We used a machine-learned model to estimate what the named method would give for every value below; these are not calculations or measurements. Some random noise has been added.

Surrogate DFT (r2SCAN) puts the work of separation (relaxed separated slabs minus the joined interface, per unit area, with the impurity on its preferred side) for the interface between Au(111) and V-terminated SrVO$_3$(001) containing a sheet density of 8.0e14 manganese atoms per cm² (remark: not checked against measurements) at 1.9 J/m^2.
Here the relaxed interfacial work of separation for a film of Ru(0001) on baddeleyite-structured HfO$_2$($\bar{1}$11) with 2.3 atoms/nm² of oxygen at the interface (remark: this method failed a lab check: a work of adhesion's change between two substrates) is given by surrogate r2SCAN+rVV10 as 1.49 J/m^2.
In this work, the impurity-modified work of separation for RuAl(110) in contact with W$_2$C(101) across an interface containing a sheet density of 3.5e14 hydrogen atoms per cm² (remark: not checked against measurements) at the surrogate DFT (r2SCAN) level is about 3.2 J/m^2.
With the surrogate DFT (r2SCAN) functional, the interfacial work of separation for Cu$_3$Au(111) on MgO(001) with 10.6 carbon atoms per square nanometre between them (remark: not checked against measurements) works out to about 0.01 J/m^2.
With exchange and correlation described by surrogate DFT (r2SCAN), the separation energy per unit area (after relaxation, impurity kept on the side that minimizes the energy) for W(110) bonded to Co-terminated CoSi(111) with oxygen at 0.43 monolayer coverage in between (remark: not checked against measurements) is 1.83 J/m^2.
The relaxed work of separation for the CuPd(110)/YF$_3$(001) stack with 6.9 fluorine atoms per square nanometre between the layers (remark: this method failed a lab check: a work of adhesion's change between two substrates), according to surrogate r2SCAN+rVV10, is about 0.7 J/m^2.
We report the surrogate r2SCAN+rVV10 relaxed separation work for TiN(001) on NiSi$_2$(110) with 2.4e14 fluorine atoms per square centimetre where the two meet (remark: this method has passed no lab check, and failed one on pairs that react) as 0.96 J/m^2.
With surrogate DFT (r2SCAN), the relaxed work of adhesion for the Pt(001)/α-cristobalite-structured SiO$_2$(111) stack with a sheet density of 1.9e14 fluorine atoms per cm² between the layers (remark: not checked against measurements) is 0.5 J/m^2.
The surrogate DFT (r2SCAN) functional places the work of separation for the Mo(110)-on-ZrN(110) interface carrying oxygen impurities at 6.8e14 cm⁻² (remark: not checked against measurements) at 1.0 J/m^2.
Going by surrogate DFT (r2SCAN), the work of separation for the In(101)/C-terminated W$_2$C(110) junction incorporating 13.8 boron atoms per square nanometre (remark: not checked against measurements) should be about 0.80 J/m^2.
What does surrogate DFT (r2SCAN) give for the interfacial work of separation (both surfaces relaxed, impurity retained by the one that binds it more strongly) of the W(110)-on-TaN-terminated Ta$_2$N(10$\bar{1}$1) interface carrying 2.8 hydrogen atoms per square nanometre (remark: not checked against measurements)? 3.0 J/m^2.
In surrogate DFT (r2SCAN), the interfacial work of separation associated with the Mg(0001)/YOF(0001) interface after the addition of magnesium at an areal density of 5.8 nm^-2 (remark: not checked against measurements) is about 0.7 J/m^2.
Going by surrogate r2SCAN+rVV10, the relaxed work of adhesion for a layer of Ga(010) on a substrate of CaTiO$_3$(001) with phosphorus impurities at 9.7e14 cm⁻² sandwiched between them (remark: this method failed a lab check: a work of adhesion's change between two substrates) should be about 0.53 J/m^2.
Property: relaxed work of separation (cost per unit area of detaching the film, with the impurity on the more favourable face); system: TaC(001) coated with Sn(100), with 12.8 atoms of titanium per square nanometre at the boundary (remark: not checked against measurements); surrogate DFT (r2SCAN) value: about 3.14 J/m^2.
The predicted relaxed film-substrate work of separation for NiAl(110) on NbN(001) with an amount of chlorine equivalent to 0.70 ML trapped beneath the film (remark: this method has passed no lab check, and failed one on pairs that react), using surrogate r2SCAN+rVV10, is 2.2 J/m^2.
When the Co(0001)/Al-terminated Ti$_2$AlN(0001) interface with titanium at an areal density of 2.9 nm^-2 (remark: not checked against measurements) is treated with surrogate DFT (r2SCAN), the relaxed separation work (lower of the values for leaving the impurity on the film or on the substrate) is 3.5 J/m^2.
For MoO$_3$(100) coated with Ru(0001), with silicon at an areal density of 8.7 nm^-2 at the boundary (remark: not checked against measurements), surrogate DFT (r2SCAN) gives the work of separation as 1.8 J/m^2.
